Estimated by a model fitted to DFT

At the estimated r²SCAN+rVV10 level, SiO2(101) [P41212] covered by V6C5(0001) (remark: this method failed a lab check: work of separation) shows a work of separation W_sep of 2.89 J/m².